Predictions of a model fitted to DFT for known or invented materials (not simulated directly).

We ran ML-r2SCAN+rVV10 with HSE06 band edges on cubic gallium nitride (110) covered by cubic gallium arsenide (110) and found that its hole barrier from the film into the substrate is 1.71 eV.
We ran ML-r2SCAN+rVV10 with HSE06 band edges on P-3m1 SrMg2N2(0001) on Pnma GeSe(001) and found that its hole barrier from the film into the substrate is -0.48 eV.
We ran ML-r2SCAN+rVV10 with HSE06 band edges on orthorhombic LaOS(110) covered by cubic hafnium oxide (111) and found that its hole barrier from the film into the substrate is -3.85 eV.
We ran ML-r2SCAN+rVV10 with HSE06 band edges on Fm-3m KI(100) on P4/nmm TmOI(001) (remark: 4f levels left out) and found that its hole barrier from the film into the substrate is 0.63 eV.
When cubic cobalt chromite (100) covered by tetragonal bismuth oxychloride (001) is calculated with ML-r2SCAN+rVV10 with HSE06 band edges, the hole barrier from the film into the substrate is -1.47 eV.
When hexagonal molybdenum ditelluride (0001) covered by trigonal germanium dioxide (10-10), fit 2 is calculated with ML-r2SCAN+rVV10 with HSE06 band edges, the hole barrier from the film into the substrate is -3.72 eV.
When Pnnm OsAs2(010) on C2/m MgV2O6(001) is calculated with ML-r2SCAN+rVV10 with HSE06 band edges, the hole barrier from the film into the substrate is 2.19 eV.
We ran ML-r2SCAN+rVV10 with HSE06 band edges on cubic magnesium orthogermanate (110) covered by tetragonal Ga2AsP(001) [zincblende (100)] and found that its hole barrier from the film into the substrate is 3.19 eV.